SrSnO3/BiAl0.25Sc0.75O3 on BiSc0.25Lu0.75O3(001) by an ML model of a dielectric-dependent hybrid with spin–orbit coupling (remark: this method failed a lab check) → electron barrier from the first layer into the second 0.47 eV
PbZr$_{0.75}$Ti$_{0.25}$O$_3$/SrZrO$_3$ on a (001) KTaO$_3$ substrate by an ML model of a dielectric-dependent hybrid with spin–orbit coupling (remark: this method failed a lab check) → electron barrier from the first layer into the second 1.40 eV
Ca$_{0.5}$Pb$_{0.5}$GeO$_3$/CaHf$_{0.5}$Ti$_{0.5}$O$_3$ on a (001) K$_{0.5}$Na$_{0.5}$Ta$_{0.5}$Nb$_{0.5}$O$_3$ substrate by an ML model of a dielectric-dependent hybrid with spin–orbit coupling (remark: this method failed a lab check) → electron barrier from the first layer into the second 2.20 eV
β-In0.25Ga1.75O3/β-AlGaO3 on β-Al0.5Ga1.5O3(−201) by an ML model of a dielectric-dependent hybrid with spin–orbit coupling (remark: this method failed a lab check) → electron barrier from the first layer into the second 0.94 eV
K$_{0.5}$Ag$_{0.5}$Ta$_{0.5}$Nb$_{0.5}$O$_3$/LaGa$_{0.5}$In$_{0.5}$O$_3$ on a (001) SrTiO$_3$ substrate by an ML model of a dielectric-dependent hybrid with spin–orbit coupling (remark: this method failed a lab check) → electron barrier from the first layer into the second 2.13 eV
LaGa0.25Sc0.75O3/SrZr0.5Sn0.5O3 on Ba0.5Ca0.5ZrO3(001) by an ML model of a dielectric-dependent hybrid with spin–orbit coupling (remark: this method failed a lab check) → electron barrier from the first layer into the second -0.16 eV
BaTiO$_3$/La$_{0.5}$Bi$_{0.5}$AlO$_3$ on a (001) SrSnO$_3$ substrate by an ML model of a dielectric-dependent hybrid with spin–orbit coupling (remark: this method failed a lab check) → electron barrier from the first layer into the second 1.01 eV
BiLuO$_3$/LaScO$_3$ on a (001) PrScO$_3$ substrate by an ML model of a dielectric-dependent hybrid with spin–orbit coupling (remark: this method failed a lab check) → electron barrier from the first layer into the second 1.57 eV
PbTiO$_3$/CaTiO$_3$ on a (001) Ba$_{0.5}$Sr$_{0.5}$TiO$_3$ substrate by an ML model of a dielectric-dependent hybrid with spin–orbit coupling (remark: this method failed a lab check) → electron barrier from the first layer into the second 0.28 eV
β-Al$_{1.5}$Ga$_{0.5}$O$_3$/β-Al$_{0.75}$Ga$_{1.25}$O$_3$ on a (010) β-Ga$_2$O$_3$ substrate by an ML model of a dielectric-dependent hybrid with spin–orbit coupling (remark: this method failed a lab check) → electron barrier from the first layer into the second -0.69 eV
K$_{0.5}$Na$_{0.5}$SbO$_3$/SrHf$_{0.5}$Sn$_{0.5}$O$_3$ on a (001) PbTiO$_3$ substrate by an ML model of a dielectric-dependent hybrid with spin–orbit coupling (remark: this method failed a lab check) → electron barrier from the first layer into the second 3.95 eV
Sr$_{0.5}$Pb$_{0.5}$TiO$_3$/Y$_{0.5}$Bi$_{0.5}$ScO$_3$ on a (001) GdScO$_3$ substrate by an ML model of a dielectric-dependent hybrid with spin–orbit coupling (remark: this method failed a lab check) → electron barrier from the first layer into the second 1.51 eV
Sr0.5Pb0.5ZrO3/Y0.5Bi0.5GaO3 on CaZr0.5Ti0.5O3(001) by an ML model of a dielectric-dependent hybrid with spin–orbit coupling (remark: this method failed a lab check) → electron barrier from the first layer into the second 0.14 eV
Sr$_{0.5}$Pb$_{0.5}$SnO$_3$/Ba$_{0.5}$Sr$_{0.5}$HfO$_3$ on a (001) La$_{0.5}$Bi$_{0.5}$Al$_{0.25}$In$_{0.75}$O$_3$ substrate by an ML model of a dielectric-dependent hybrid with spin–orbit coupling (remark: this method failed a lab check) → electron barrier from the first layer into the second 1.83 eV
KTaO$_3$/KNb$_{0.25}$Sb$_{0.75}$O$_3$ on a (001) KTaO$_3$ substrate by an ML model of a dielectric-dependent hybrid with spin–orbit coupling (remark: this method failed a lab check) → electron barrier from the first layer into the second -1.00 eV
BiSc0.25Al0.75O3/LaY0.25Al0.75O3 interface (substrate: PbGeO3(001)) by an ML model of a dielectric-dependent hybrid with spin–orbit coupling (remark: this method failed a lab check) → electron barrier from the first layer into the second 2.18 eV